{"compound": "ZnNi₄O₈", "space_group": "#166", "system": "neutral vacant O site (Va_O), under oxygen-rich conditions", "method": "ML-r2SCAN+U", "defect formation enthalpy ΔH_f [eV]": 1.34}
{"compound": "LiInS₂", "space_group": "#166", "system": "neutral vacant S site (Va_S), under sulfur-rich conditions", "method": "ML-HSE06 hybrid DFT", "defect formation enthalpy ΔH_f [eV]": 2.78}